Estimated by a model fitted to DFT

{"compound": "F-43m ZnSe(100) on F-43m GaP(110)", "method": "surrogate r2SCAN+rVV10", "work of separation [J/m²]": 0.9}
{"compound": "Ca(001) deposited on MnP-structured PtSi(210)", "method": "surrogate r2SCAN+rVV10", "remark": "this method has passed no lab check, and failed one on pairs that react", "work of separation [J/m²]": 2.6}
{"compound": "Lu2Si2O7(110) covered by cubic C(111)", "method": "surrogate r2SCAN+rVV10", "work of separation [J/m²]": 1.7}
{"compound": "Pd5B2(201) covered by Sb(0001)", "method": "surrogate r2SCAN+rVV10", "work of separation [J/m²]": 1.7}
{"compound": "P213 CoSi(111) on Pm-3m YbHg(111)", "method": "surrogate r2SCAN+rVV10", "work of separation [J/m²]": 2.7}
{"compound": "Ni3Sn4(001) covered by ZrMo2(100)", "method": "surrogate r2SCAN+rVV10", "work of separation [J/m²]": 3.3}
{"compound": "C2/m TaSb2(20-1) on P21/c MoO2(10-1)", "method": "surrogate r2SCAN+rVV10", "work of separation [J/m²]": 0.9}
{"compound": "TiGe2(010) covered by Sc2C(10-10)", "method": "surrogate r2SCAN+rVV10", "work of separation [J/m²]": 2.6}